## amorphous Si12As14Sb21S53 (at.%)
ML-r2SCAN with HSE06's shift results
remark: a learned potential made the glass; this method failed a lab check
predicted E_Tauc: 1.62 eV

## C12N2Br2F8 in P2_1/c, #14, (11-3) slab
ML-r2SCAN+D4 results
surface formation energy: 0.11 J m-2

## Ag47BiS24 in Amm2, (001) surface
ML-DFT (r2SCAN) results
surface formation energy: 0.30 J m-2

## Cu2MoO4 in P-1, #2, (001) slab, from the bulk band edges
ML-hybrid DFT (HSE06) results
ionization potential (IP): 6.40 eV

## Sb12HfO20 in I23, #197
ML-hybrid DFT (HSE06) results
predicted band-gap energy: 3.33 eV

## junction between Cd0.5Zn0.5S and ZnSe, pseudomorphic on GaAs(110)
ML-HSE06 + spin-orbit coupling results
remark: this method failed a lab check
conduction-band edge of ZnSe above that of Zn0.5Cd0.5S: 0.38 eV

## ordered Mg0.2Cd0.8Se in I-4, #82, neutral point defect V_Cd, Cd-rich limit
ML-DFT (r2SCAN) results
energy of formation: 3.91 eV

## Ca3SnO in Pm-3m, As on O's site
an ML model of the study of a defect (r2SCAN, against HSE06's band edges) results
remark: further charges may be stable
formation energy of the defect with the Fermi level at mid-gap, under growth conditions that favour it: 2.79 eV